Estimated by a model fitted to DFT

Crystal, Space group, System, Functional, Remark, Result
cubic boron arsenide, F-43m, F incorporated on the As sublattice adjacent to an interstitial Ni atom, ML-predicted HSE06, -, complex binding energy for (F_As-Ni_i)[+1] from F_As[+1] + Ni_i[0] (positive = bound) 0.64 eV
cubic Sc2O3, Ia-3, C on O's site next to interstitial Cu, surrogate HSE06, shallow levels aren't counted, trap depth Ec − Et (-3/-1) 0.02 eV
HfZrO4, Pc, "Al on Hf's site next to Cd on Zr's site, an ordered alloy", ML-estimated HSE06, -, complex binding energy for (Al_Hf-Cd_Zr)[-1] from Al_Hf[0] + Cd_Zr[-1] (positive = bound) 1.09 eV
4H-silicon carbide, P63mc, Be incorporated on the Si sublattice adjacent to Co incorporated on the C sublattice, estimated HSE06, -, complex binding energy for (Be_Si-Co_C)[+1] from Be_Si[-1] + Co_C[+2] (positive = bound) 3.8 eV
silicon (Si), -, substitutional In atom adjacent to a substitutional Zn atom, ML-HSE06, shallow levels aren't counted, trap level Et − Ev (0/+1) 0.01 eV
2H-MoS2, P63/mmc, Ba on Mo's site next to P on S's site, ML-estimated HSE06, shallow levels aren't counted, trap level Et − Ev (0/+1) 0.16 eV
zinc blende Si0.5Ge0.5, -, "As incorporated on the Si sublattice adjacent to Au incorporated on the Si sublattice, long-range-ordered alloy", estimated HSE06, -, complex binding energy for (As_Si-Au_Si)[+1] from As_Si[+1] + Au_Si[0] (positive = bound) 0.1 eV
carbon (C), Fd-3m, "diffusion of the Cu_C-V_C complex, diamond-cubic, neutral charge state", estimated r2SCAN, -, migration barrier 6.57 eV
α-tin monoxide, P4/nmm, La incorporated on the Sn sublattice adjacent to Y incorporated on the Sn sublattice, ML-HSE06, -, complex binding energy for (La_Sn-Y_Sn)[0] from La_Sn[-1] + Y_Sn[+1] (positive = bound) 0.3 eV
monoclinic zirconia, P21/c, Be incorporated on the Zr sublattice adjacent to a native O interstitial, estimated HSE06, -, complex binding energy for (Be_Zr-O_i)[+1] from Be_Zr[0] + O_i[+1] (positive = bound) 1.94 eV
gallium nitride (GaN), -, "migration of the B interstitial, 1- charge state", ML-estimated HSE06, -, migration barrier 1.69 eV
h-boron nitride, P63/mmc, Cd incorporated on the B sublattice adjacent to Ti incorporated on the B sublattice, estimated HSE06, -, complex binding energy for (Cd_B-Ti_B)[-1] from Cd_B[-1] + Ti_B[0] (positive = bound) 0.5 eV
zinc oxide (ZnO), -, Be incorporated on the Zn sublattice adjacent to S incorporated on the O sublattice, ML-estimated HSE06, -, complex binding energy for (Be_Zn-S_O)[+2] from Be_Zn[0] + S_O[+2] (positive = bound) 0.67 eV
quartz (silica), P3221, Sr incorporated on the Si sublattice adjacent to an interstitial Cu atom, ML-HSE06, -, complex binding energy for (Sr_Si-Cu_i)[-3] from Sr_Si[-2] + Cu_i[-1] (positive = bound) -0.21 eV
baddeleyite-type hafnium oxide, -, Hf on the O site adjacent to In incorporated on the Hf sublattice, estimated HSE06, -, complex binding energy for (Hf_O-In_Hf)[-2] from Hf_O[-1] + In_Hf[-1] (positive = bound) 0.9 eV
α-Al2O3, R-3c, "vacancy of O next to interstitial vanadium (V, which isn't a vacancy)", ML-HSE06, -, complex binding energy for neutral defects (positive = bound) 2.04 eV